C8H16Au2N8Cd [C2/m] / ML-r2SCAN and r2SCAN+rVV10 / optical permittivity ε_opt: 3.27
Ba [Fm-3m], dilute Zn solute / ML-r²SCAN / solution enthalpy referenced to the pure solute element: 0.38 eV
BiScS3 [P21/m], Pb on Bi's site / ML-r2SCAN+rVV10 with HSE06 band edges (remark: further charges may be stable) / acceptor ionization energy (0/-1): 0.22 eV
rhombohedral AlF3 (0001) with a cubic Ar (111) overlayer, coincidence cell 3 / ML-r2SCAN+rVV10 with HSE06 band edges / valence band offset of the film with respect to the substrate: 2.23 eV
PdPtSn intermetallic [Pnma] / ML-r²SCAN / bulk modulus K: 164 GPa
amorphous Ge10In55Te35 / ML-r2SCAN+rVV10 (remark: a learned potential made the glass) / Young's modulus E: 34.3 GPa
Al0.8125In0.1875As/Al0.4375In0.5625As interface (substrate: InP(001)) / ML-HSE06 + SOC (remark: this method failed a lab check) / valence band offset of the first layer with respect to the second layer: -0.11 eV
Sc2Si3Ni5Pt8 [Cm] / ML-r²SCAN (remark: without LO-TO splitting) / highest phonon wavenumber at q = 0 (without LO–TO splitting): 415 cm^-1
Dy12Tm2Sc2ZnS20 [R3m] / ML-r²SCAN (remark: 4f levels left out) / predicted band gap Eg: 0.00 eV
gallium selenide GaSe [P6_3/mmc], H interstitial (H_i), at the defect's most favorable μ limit / ML-r2SCAN+rVV10 with HSE06 band edges (remark: further charges may be stable) / defect formation energy E^f for a mid-gap Fermi level: 1.83 eV
ordered Sr0.25Ca0.75Pd2 [R3m], (11-20) slab / ML-r²SCAN / specific surface energy: 1.23 J m-2
NaCdTiNbO6 [Pc] / ML-HSE (remark: without LO-TO splitting) / highest phonon wavenumber at q = 0 (without LO–TO splitting): 894 cm^-1
two-layer BaSnF4 slab / ML-r2SCAN+rVV10 (remark: this method failed a lab check) / work of adhesion: 0.322 J m-2
CaIr2Ge2 [P3221], V on Ge's site, in the growth that favours it most / ML-r2SCAN with HSE06 band edges (remark: further charges may be stable) / defect formation energy E^f for a mid-gap Fermi level: 1.38 eV
RuOF2 [Pca2_1] / ML-r2SCAN+rVV10 / me*: 4.0 m₀
tetragonal SnO2 (110) covered by fcc Cu (100) / ML-r2SCAN+rVV10 (remark: this method failed a lab check) / interfacial work of separation: 1.65 J m-2
CrSbO4 [Cmcm] / ML-PBEsol+U / optical permittivity ε_opt: 4.93
Sr9B4S15 [R3m] / ML-r2SCAN+rVV10 / E_form: -1.85 eV/atom
Mg4BaO5 [C2/m] / ML-r2SCAN+U, with HSE06's ε∞ / static dielectric constant ε0: 18.8
Pm-3m SrMnO3(100) on I41/amd TiO2(112) / ML-r2SCAN+rVV10 (remark: this method failed a lab check) / interfacial work of separation: 1.85 J m-2
Cu3Au (111) on top of rutile-structured MgF2 (101) / ML-r2SCAN+rVV10 with HSE06 band edges / ΦBn: 3.47 eV
a-SiO2/a-HfO2 heterostructure with a ternary oxide interlayer of 75 cation% Tc and 25 cation% In / ML-r²SCAN (remark: a learned potential made the glass; this method failed a lab check; the HfO2 is largely crystalline) / ΔVt: -0.183 V
K4B6Bi5Sb6 [R3] / ML-r²SCAN / direction-averaged phonon thermal conductivity of the isotopically pure crystal at room temperature from the Boltzmann transport equation with r2SCAN: 0.35 W/mK
gadolinium tantalum oxide GdTaO4 [P-1], Zn interstitial (Zn_i) / an ML model of the study of a defect (r2SCAN, against HSE06's band edges) (remark: further charges may be stable) / defect formation enthalpy at mid-gap EF under the growth conditions most favourable to the defect: 0.93 eV